# Properties predicted by machine learning

We ran ML-r²SCAN+rVV10 on a-(TeO2)0.518(Y2O3)0.176(ZrO2)0.306 (remark: a learned potential made the glass) and found that its energy of formation from the elements is -2.55 eV atom⁻¹.
When amorphous Al47In12Se41 is calculated with ML-r²SCAN+rVV10 (remark: a learned potential made the glass), the energy of formation from the elements is -0.66 eV atom⁻¹.
We ran ML-r2SCAN on Fe62Ta15Si23 metallic glass (at.%) (remark: a learned potential made the glass) and found that its energy of formation from the elements is -0.08 eV atom⁻¹.
We ran ML-r2SCAN on Fe39Co36Nb17Si8 metallic glass (at.%) (remark: a learned potential made the glass) and found that its energy of formation from the elements is 0.01 eV atom⁻¹.
When amorphous Sn66N34 oxide is calculated with ML-r²SCAN+rVV10 (remark: a learned potential made the glass), the energy of formation from the elements is -1.58 eV atom⁻¹.
When amorphous Ge49P19Te32 is calculated with ML-r²SCAN+rVV10 (remark: a learned potential made the glass), the energy of formation from the elements is 0.12 eV atom⁻¹.
When Fe61Hf30P9 metallic glass (at.%) is calculated with ML-r2SCAN (remark: a learned potential made the glass), the energy of formation from the elements is -0.16 eV atom⁻¹.
When a-Hf15Te31Se54 (at.%) is calculated with ML-r²SCAN+rVV10 (remark: a learned potential made the glass), the energy of formation from the elements is -0.41 eV atom⁻¹.
We ran ML-r2SCAN on Fe57Ta21B22 metallic glass (at.%) (remark: a learned potential made the glass) and found that its energy of formation from the elements is 0.00 eV atom⁻¹.
We ran ML-r²SCAN+rVV10 on a-(La2O3)0.4(MgO)0.4(Al2O3)0.2 (remark: a learned potential made the glass) and found that its energy of formation from the elements is -3.40 eV atom⁻¹.
When amorphous Zr42La41Hf17 oxynitride with 43% N is calculated with ML-r²SCAN+rVV10 (remark: a learned potential made the glass), the energy of formation from the elements is -2.79 eV atom⁻¹.
When amorphous Fe65Hf35 oxide is calculated with ML-r²SCAN+rVV10 (remark: a learned potential made the glass), the energy of formation from the elements is -2.76 eV atom⁻¹.
When amorphous As64Al23Zn13 oxide is calculated with ML-r²SCAN+rVV10 (remark: a learned potential made the glass), the energy of formation from the elements is -1.93 eV atom⁻¹.
When a-(Sc2O3)0.527(CaO)0.473 is calculated with ML-r²SCAN+rVV10 (remark: a learned potential made the glass), the energy of formation from the elements is -3.59 eV atom⁻¹.
When a-(ZrO2)0.48(SnO2)0.34(HfO2)0.18 is calculated with ML-r²SCAN+rVV10 (remark: a learned potential made the glass), the energy of formation from the elements is -3.02 eV atom⁻¹.
When a-Si0.58Y0.35Mg0.07O1.388N0.245 is calculated with ML-r²SCAN+rVV10 (remark: a learned potential made the glass), the energy of formation from the elements is -3.00 eV atom⁻¹.
We ran ML-r²SCAN+rVV10 on amorphous Co52Si29Hf19 oxide (remark: a learned potential made the glass) and found that its energy of formation from the elements is -2.62 eV atom⁻¹.
When a-Si0.81P0.19O0.983N0.741 is calculated with ML-r²SCAN+rVV10 (remark: a learned potential made the glass), the energy of formation from the elements is -1.94 eV atom⁻¹.
When amorphous Hf70Sc22Al8 oxide is calculated with ML-r²SCAN+rVV10 (remark: a learned potential made the glass), the energy of formation from the elements is -3.72 eV atom⁻¹.
When amorphous Al65Mg19Pt16 oxide is calculated with ML-r²SCAN+rVV10 (remark: a learned potential made the glass), the energy of formation from the elements is -2.92 eV atom⁻¹.
When a-(SnO2)0.52(WO3)0.33(GeO2)0.15 is calculated with ML-r²SCAN+rVV10 (remark: a learned potential made the glass), the energy of formation from the elements is -1.88 eV atom⁻¹.
When a-(La2O3)0.493(HfO2)0.328(PbO)0.179 is calculated with ML-r²SCAN+rVV10 (remark: a learned potential made the glass), the energy of formation from the elements is -3.46 eV atom⁻¹.
We ran ML-r²SCAN+rVV10 on a-(Al2O3)0.39(Ga2O3)0.305(ZnO)0.305 (remark: a learned potential made the glass) and found that its energy of formation from the elements is -2.50 eV atom⁻¹.
When a-(SiO2)0.57(BaO)0.394(Y2O3)0.036 is calculated with ML-r²SCAN+rVV10 (remark: a learned potential made the glass), the energy of formation from the elements is -3.23 eV atom⁻¹.